Estimates, from a fitted model

# ML-estimated formation enthalpy [eV/atom]; ML-estimated thermal conductivity κ [W m⁻¹ K⁻¹]
Sr$_{6}$SiO$_{8}$ -3.20 2.44
Ga$_{2}$Si$_{2}$O$_{7}$ -2.73 7.9
NaB$_{3}$H$_{10}$ -0.14 3.62
YZn3OF7 -3.08 1.71
LiTaSeO$_{6}$ -1.98 3.45
VI$_{5}$ -0.35 0.68
CaAs2 -0.77 2.04
NaZn -0.01 46.0
Tb$_{4}$LuAl$_{8}$ -0.54 13.5
CI$_{3}$ 0.33 1.43
GeC 0.12 536
Li0.79In1.21 -0.27 39.4
GaNi2 -0.36 27.2
AlSb$_{2}$Pd -0.42 22.4
VBr$_{3}$Cl$_{2}$ -0.89 1.00
RuC$_{2}$ 0.26 67
CoC$_{2}$ 0.29 37.2
Si$_{5}$Fe$_{3}$ -0.35 12.7
K$_{2}$CoBr$_{4}$ -1.48 1.00
ErZr$_{12}$ -0.06 13.1
GdNi$_{4.94}$Cu$_{0.06}$ -0.28 35.4
PTm -1.74 9.8
ErSi$_{3}$Ge$_{2}$ -0.29 19.8
Eu2NbCrO6 -3.11 3.45
Ca2SO5 -2.72 2.31
FeF$_{5}$ -1.70 1.92
B3C -0.12 97
LaH12O6F3 -1.62 1.47
Zr2PtNi -0.82 16.5
SrCe$_{0.93}$Y$_{0.07}$O$_{2.975}$ -3.54 3.21
Br$_{5}$Mo -0.57 1.19
Y$_{2}$W$_{2}$O$_{9}$ -3.00 3.37